The following values are all machine-learning estimates of the named functional's results, rather than calculations or measurements. Some random noise has been added.

When one Al atom in place of a host Si atom at the boundary between Si(001) and a film of Sb (remark: an idealized interface) is treated with estimated r2SCAN, the bulk-to-interface transfer energy (dopant energy at the best interface site minus that in the semiconductor) is -1.03 eV.
Property: association energy (energy released on pairing, with all species neutral); system: BN (P63/mmc) containing an interstitial C atom and the H interstitial as nearest neighbours; estimated HSE06 value: 5.12 eV.
With the estimated r2SCAN+rVV10 functional, the relaxed interfacial work of separation for a layer of V(110) on a substrate of fluorite-type PbF2(111) with F impurities at 7.8e14 cm⁻² sandwiched between them (remark: this method failed a lab check: a work of adhesion's change between two substrates) works out to 1.4 J/m2.
In this work, the pair binding energy for the first-neighbour pair formed by N occupying one Ge site and one Ag atom in an interstitial position in SiGe, ordered as zinc blende (the real alloy is random) (remark: all defects neutral) at the estimated HSE06 level is 1.60 eV.
Here the interface segregation energy (lowest-energy interface site minus semiconductor bulk site) for one P atom in place of a host Si atom where Yb meets Si(110) (remark: an idealized interface) is given by estimated r2SCAN as -1.3 eV.
For an overlayer of RuAl(110) on rhombohedral oxyfluoride-type YOF(0001) with 3.0e14 B atoms per square centimetre at the buried interface (remark: this method failed a lab check: a work of adhesion's change between two substrates), the work of separation after relaxation expected from estimated r2SCAN+rVV10 is about 0.5 J/m2.
The estimated HSE06 result for the neutral binding energy (referenced to the two isolated neutral defects, positive if pairing is favoured) of a complex of a single As atom replacing B and the Cu_i defect at nearest-neighbour separation in bulk hexagonal BN is 2.1 eV.
Question: For the TaN (rock salt)/Si(111) heterointerface hosting an interstitial H atom (remark: an idealized interface), what is the segregation energy (final minus initial energy as the dopant leaves the semiconductor interior for the best interface site) in estimated r2SCAN? Answer: -1.1 eV.
Density functional theory with estimated HSE06 puts the pairwise binding energy for P at a site normally held by Si as a nearest neighbour of a single Bi atom replacing Si in SiC (F-43m) (remark: all defects neutral) at 0.87 eV.
The short answer is that the estimated r2SCAN+rVV10 impurity-modified work of separation for an overlayer of Rh(111) on lithium niobate-type LiNbO3(11-20) with an amount of H equivalent to 0.16 ML at the buried interface (remark: this method failed a lab check: a work of adhesion's change between two substrates) is about 1.15 J/m².
Within estimated HSE06, the pair binding energy for a defect pair in SiGe, ordered as zinc blende (the real alloy is random) with the Cu_Si substitutional defect next to an extra Ni atom between lattice sites (remark: all defects neutral) comes to about 1.7 eV.
With the estimated HSE06 functional, the pairing energy (isolated neutral defects minus neutral pair, positive if bound) for BAs containing the As monovacancy and the Fe interstitial as nearest neighbours works out to 4.9 eV.
Here the defect binding energy (pair and separate parts all uncharged, positive means bound) for the nearest-neighbour pair of the Pt_i defect and an interstitial Pd atom in SiGe, ordered as zinc blende (the real alloy is random) is given by estimated HSE06 as 0.7 eV.
Estimated r2SCAN | the Na_i defect at the amorphous Ga2O3/Si(001) interface (remark: an idealized interface; a learned potential made the glass) | segregation energy per dopant atom | about -3.4 eV
We report the estimated HSE06 binding energy (energy released when two neutral defects form a neutral pair) for an interstitial Zn atom with the Sc_i defect as its nearest neighbour in SiGe (F-43m) as 1.1 eV.
At the estimated HSE06 level, the pair dissociation energy (energy needed to split the neutral pair into isolated neutral defects) for the first-neighbour pair formed by Li at a site normally held by Ge and substitutional Ca on the Ge site in Ge is 2.5 eV.
Using estimated HSE06, we find that the pair binding energy (energy of the isolated neutral defects minus that of the neutral pair) for Te occupying one O site with Pt at a site normally held by Ga as its nearest neighbour in β-Ga2O3 is -0.43 eV.
